# ML estimates for real and hypothetical materials (not first-principles results)

Formula, Space group, Functional, Electrical resistivity at 300 K [μΩ-cm]
KCu4Te4, P-3m1, ML-DFT-r2SCAN, 42.0
PdZn, P4/mmm, ML-DFT-PBEsol, 3.31
AlZn₅Si₂Pd₈, P1, ML-DFT-r2SCAN, 19.1
BaRu₂As₂, I4/mmm, ML-DFT-r2SCAN, 30.0